Estimated by a model fitted to DFT

estimated r2SCAN+rVV10 run on P6_3/mmc Co(10-10)/P-3m1 SnS2(0001) (remark: this method failed a lab check: work of separation) finished: work of separation = 1.79 J/m²
estimated r2SCAN+rVV10 run on P6_3/mmc C(0001)/P4/mmm PdHg(111) finished: work of separation = 0.49 J/m²